Predictions of a model fitted to DFT (not simulated directly)

ML-r2SCAN meta-GGA gives YPd2Cu (space group Fm-3m) a bulk resistivity at room temperature of 12 μΩ·cm.

ML-r2SCAN meta-GGA predicts that Sc6Rh7Al16 (space group Fm-3m) has a bulk resistivity at room temperature of 89 μΩ·cm.

ML-r2SCAN meta-GGA predicts that GaSb$_{2}$Sm (space group C222$_{1}$) has a bulk resistivity at room temperature of 34 μΩ·cm.

ML-r2SCAN meta-GGA gives B$_{2}$NSc$_{2}$ (space group R$\bar{3}$m) a bulk resistivity at room temperature of 15 μΩ·cm.

ML-r2SCAN meta-GGA predicts that ZrRuCu (space group Cmcm) has a bulk resistivity at room temperature of 23 μΩ·cm.

ML-r2SCAN meta-GGA predicts that Cu$_{5}$Sr (space group P6/mmm) has a bulk resistivity at room temperature of 9 μΩ·cm.

ML-r2SCAN meta-GGA gives NSTh$_{2}$ (space group R$\bar{3}$m) a bulk resistivity at room temperature of 22 μΩ·cm.

ML-DFT (PBEsol) gives Ga$_{20}$Ni$_{2}$Rh$_{3}$Zn$_{5}$ (space group I4/mcm) a bulk resistivity at room temperature of 41 μΩ·cm.

ML-r2SCAN meta-GGA gives Cu$_{3}$In (space group C2/m) a bulk resistivity at room temperature of 6 μΩ·cm.

ML-r2SCAN meta-GGA gives Ga$_{21}$Ge$_{8}$Tb$_{24}$Y$_{3}$ (space group R$\bar{3}$m) a bulk resistivity at room temperature of 130 μΩ·cm.

ML-r2SCAN meta-GGA gives La2Ce3Bi8Pd5 (space group P4/nmm) a bulk resistivity at room temperature of 73 μΩ·cm.

ML-DFT (PBEsol) gives Ag$_{16}$PuTa$_{3}$ (space group I4/m) a bulk resistivity at room temperature of 40 μΩ·cm.

ML-r2SCAN meta-GGA gives Er$_{6}$S$_{8}$Y (space group Fm$\bar{3}$m) a bulk resistivity at room temperature of 27 μΩ·cm.

ML-PBEsol + spin-orbit coupling predicts that LaTe$_{3}$ (space group Pm$\bar{3}$m) has a bulk resistivity at room temperature of 31 μΩ·cm.

ML-r2SCAN meta-GGA predicts that SmFeB4 (space group Cmmm) has a bulk resistivity at room temperature of 35 μΩ·cm.

ML-r2SCAN meta-GGA gives AlCd (space group Pm$\bar{3}$m) a bulk resistivity at room temperature of 5 μΩ·cm.

ML-DFT (PBEsol) predicts that ordered Hf$_{0.5}$Ti$_{1.5}$N (space group C2/m) has a bulk resistivity at room temperature of 53 μΩ·cm.

ML-DFT (PBEsol) gives IrPb$_{2}$Sr (space group Fd$\bar{3}$m) a bulk resistivity at room temperature of 87 μΩ·cm.

ML-r2SCAN meta-GGA predicts that Ti4SnC2P (space group P31m) has a bulk resistivity at room temperature of 20 μΩ·cm.

ML-r2SCAN meta-GGA predicts that VMnP2 (space group Pmc21) has a bulk resistivity at room temperature of 75 μΩ·cm.

ML-r2SCAN meta-GGA predicts that CuCoAsTe (space group R3m) has a bulk resistivity at room temperature of 32 μΩ·cm.

ML-r2SCAN meta-GGA predicts that Bi$_{4}$Cu$_{4}$Ho$_{3}$ (space group C2/m) has a bulk resistivity at room temperature of 51 μΩ·cm.

ML-r2SCAN meta-GGA predicts that Nb$_{3}$W (space group Fm$\bar{3}$m) has a bulk resistivity at room temperature of 11 μΩ·cm.

ML-r2SCAN meta-GGA predicts that AlCrRuV (space group P1) has a bulk resistivity at room temperature of 51 μΩ·cm.